Formula, Space group, Theory, Valence-band spin-splitting coefficient α [eV Å]
C15H17AuBrN5, P-1, ML-r2SCAN with spin–orbit coupling, 0.0000
AuSc7B24O48, C2, ML-r2SCAN with spin–orbit coupling, 0.0639